ML-r2SCAN gives TiNi deposited on AlSb(001) an interface energy of 0.53 J/m^2.
ML-r2SCAN gives Mo3Os on ZnS(110) an interface energy of 1.49 J/m^2.
ML-r2SCAN predicts that Ti₂Pd deposited on c-BN(001) has an interface energy of 2.29 J/m^2.
ML-r2SCAN gives CuS deposited on CdS(0001) an interface energy of 0.67 J/m^2.
ML-r2SCAN gives Ag₃Sn deposited on Ge(111) an interface energy of 0.56 J/m^2.
ML-r2SCAN predicts that Ti₃Cu₄ deposited on 4H-SiC(0001) has an interface energy of 1.10 J/m^2.
ML-r2SCAN predicts that TaC on GaN(0001) has an interface energy of -0.16 J/m^2.
ML-r2SCAN predicts that LaZn on AlN(0001) has an interface energy of 1.32 J/m^2.
ML-r2SCAN predicts that IrSi deposited on c-BN(001) has an interface energy of 4.03 J/m^2.
ML-r2SCAN gives YGa₆ deposited on 6H-SiC(0001) an interface energy of 1.48 J/m^2.
ML-r2SCAN predicts that HfNi₂Ga deposited on Si(111), with O segregation has an interface energy of -1.12 J/m^2.
ML-r2SCAN gives NbIr deposited on InAs(001) an interface energy of 0.94 J/m^2.